Estimated by a model fitted to DFT

CuPd(110) on Ni2Si(210) (Co2Si structure) by ML-predicted r²SCAN+rVV10 (remark: this method has passed no lab check, and failed one on pairs that react) -> work of separation (WoS) 3.8 J/m^2
NiAl(110) on NiSi2(111) (fluorite structure) by ML-predicted r²SCAN+rVV10 (remark: this method has passed no lab check, and failed one on pairs that react) -> work of separation (WoS) 2.47 J/m^2